Formula  Space group  Functional  Remark  Result
Si₁₋ₓGeₓ (x = 0.84375)/Si₁₋ₓGeₓ (x = 0.78125) heterojunction, pseudomorphic on Si(001)  -  ML-HSE06 + SOC  this method failed a lab check  conduction band step from Si₀.₁₅₆₂₅Ge₀.₈₄₃₇₅ to Si₀.₂₁₈₇₅Ge₀.₇₈₁₂₅ -0.03 eV
Pa3̄ SrN₂O₆ (110) covered by F4̄3m ScNiBi (110)  -  ML-r²SCAN+rVV10 with HSE06 band edges  -  valence band step from SrN₂O₆ to ScNiBi 5.31 eV
C₁₁H₁₂FIN₄O₃  P1  ML-r²SCAN+rVV10  -  effective mass of electrons 7.7 m₀
La₅Ca₃KH₂₂  P2/m  ML-r2SCAN  -  effective mass of electrons 1.14 m₀
melt-quenched amorphous Si₁₉.₉Al₉.₂Y₅.₅La₂.₂O₅₉.₄N₃.₈  -  an ML model of a learned potential  -  mass density 3.17 g/cm3
CsNaSb₁₄Bi₆  P6  ML-r²SCAN+rVV10  -  B0 24.6 GPa
GaGd3O6  C2  ML-r²SCANh  -  high-frequency dielectric constant ε∞ 3.77
TaB₂/Ga₂AsSb (001) contact  -  ML-r²SCAN with HSE06 band edges  this method failed a lab check  electron barrier height 0.07 eV
La8CuAg4Pt3N8  Amm2  ML-r2SCAN  -  B0 111 GPa
Bi₄GaPb₆  P6̄m2  ML-r²SCAN+rVV10  -  predicted E_gap 0.00 eV
SnBi₂Ru₆  P6̄2m  ML-r2SCAN  -  shear elastic modulus 42.3 GPa
Nb₅CaAt₆O₉  Pma2  ML-r²SCAN+rVV10  -  E_form -2.09 eV per atom
Ti₂Ta₁₃ (110)  P4₂/mnm  ML-PBEsol  -  surface energy 2.71 J m⁻²
Ti₂ZrI₂Br₄  C2  ML-r2SCAN  -  r2SCAN high-frequency relative permittivity 5.74
AlGaGeO₅  P2₁/c  ML-r²SCAN+U  -  predicted E_gap 3.71 eV
BiMgIn (210)  Pnma  ML-r²SCAN+rVV10  -  surface energy 0.42 J m⁻²